Machine-learning estimates, not calculations

surrogate HSE06 hybrid DFT gives a defect pair of a F self-interstitial and an interstitial vanadium atom in fluorite calcium difluoride (remark: shallow levels aren't counted) a transition level above valence band (+2/+1) of 0.97 eV.